# Output of a DFT surrogate for known or invented materials (not simulated directly)

crystal, space group, system, theory, result
ScCuIn2, I4/mmm, (001) surface, ML-RPBE, DFT (RPBE) adsorption energy for O* -1.26 eV
BaSc8As4Se6, P2/m, (111) surface, an ML model of the study of adsorption in HSE06 (starting from r2SCAN's structures), DFT-HSE06 adsorption energy of atomic oxygen -0.39 eV
Cr2Be3B2, C2/m, (001) surface, an ML model of the study of adsorption in HSE06+D4 (starting from r2SCAN's structures), adsorption energy E_ads of CO calculated using HSE06 with the D4 dispersion correction -2.28 eV
Sc3Rh2 (10-11), R-3, -, ML-RPBE, ΔE_CO* (RPBE) -1.89 eV